These calculated values have been blurred a little, so none is exact

With approximate HSE06, we obtain for the C_Al-Ge_Al pair in alpha-Al2O3 a Fermi-level-dependent binding energy at the valence band's top of -0.42 eV.
Calculations on a Mg_Hf substitution in monoclinic HfO2 [P21/c] with approximate HSE06 (remark: the host may rearrange around Mg_Hf(+1)) yield a location of ε(+1/0) above the valence band edge of 0.75 eV.
Calculations on the B_Si-V_Si pair in 3C-SiC with approximate HSE06 (remark: B_Si–v_Si(0) can rearrange into a lower defect; B_Si–v_Si can rearrange into a lower defect; v_Si can rearrange into a lower defect) yield a binding energy (Fermi level at mid-gap) of 0.01 eV.